Surrogate-model predictions

With ML-r²SCAN+rVV10, we obtain for Pm3̄m YbIn (110) on a Fm3̄m TiC (100) substrate a work of separation of 2.2 J/m².
With ML-r²SCAN+rVV10, we obtain for Pmmn RuB2(110) on Pm-3n V3Ge(110) a work of separation of 5.37 J/m².
With ML-r²SCAN+rVV10, we obtain for Fm3̄m ZrB₁₂ (110) on a P4₂/nmc ZrO₂ (100) substrate (remark: this method failed a lab check: work of separation) a work of separation of 2.62 J/m².
With ML-r²SCAN+rVV10, we obtain for P4/mmm FePt(100) on I4/mmm In(001) a work of separation of 2.87 J/m².
Calculations on R-3c Ni3C(11-23) on Fm-3m CaF2(111) with ML-r²SCAN+rVV10 (remark: this method failed a lab check: work of separation) yield a work of separation of 0.61 J/m².
Calculations on I4/mcm CuAl2(110) on R-3m B(10-11) with ML-r²SCAN+rVV10 (remark: this method failed a lab check: work of separation) yield a work of separation of 3.08 J/m².
With ML-r²SCAN+rVV10, we obtain for Im3̄m Fe (110) on a Pnma NiGe (001) substrate a work of separation of 3.22 J/m².
With ML-r²SCAN+rVV10, we obtain for Pm3̄m TmMg (100) on an I4̄2d CuGaTe₂ (103) substrate (remark: this method failed a lab check: work of separation) a work of separation of 2.45 J/m².
Calculations on Pm3̄m CoAl (110) on a Pmmn RuB₂ (001) substrate with ML-r²SCAN+rVV10 yield a work of separation of 3.38 J/m².
With ML-r²SCAN+rVV10, we obtain for I4/mmm Gd₂BiO₂ (001) on a Pnma YScO₃ (100) substrate (remark: this method failed a lab check: work of separation) a work of separation of 1.89 J/m².
With ML-r²SCAN+rVV10, we obtain for P6₃/mmc Mg (101̄0) on a Pm3̄m CoAl (111) substrate a work of separation of 2.91 J/m².
Calculations on the Ce (111)/Al-ended aluminium diboride-type AlB₂ (0001) interface with ML-r²SCAN+rVV10 (remark: this method has passed no lab check, and failed one on pairs that react) yield a work of separation of 2.4 J/m².
With ML-r²SCAN+rVV10, we obtain for P2₁3 CoSi (100) on an I4̄ BPO₄ (100) substrate (remark: this method failed a lab check: work of separation) a work of separation of 0.47 J/m².
With ML-r²SCAN+rVV10, we obtain for Pnnm Pd₂B (010) on a Pm3̄m YPd₃ (111) substrate a work of separation of 2.79 J/m².
Calculations on the Na (110)/rhombohedral MoB2-type MoB₂ (011̄2) interface with ML-r²SCAN+rVV10 (remark: this method has passed no lab check, and failed one on pairs that react) yield a work of separation of 1.63 J/m².
With ML-r²SCAN+rVV10, we obtain for Pm3̄m LaPd₃ (100) on a P2₁/c Ba₂Bi₂O₅ (011) substrate (remark: this method failed a lab check: work of separation) a work of separation of 1.3 J/m².